# Machine-learning estimates for real and hypothetical materials (not simulated directly)

ML-r2SCAN gives SrCaHfO4 (space group P63/m) an electron effective mass of 0.6 electron masses.

ML-r2SCAN with HSE06 band edges gives the point defect N_P in MnP4 (manganese tetraphosphide) (space group P-1) (remark: further charges may be stable) a transition level above valence band (0/-1) of 1.2 eV.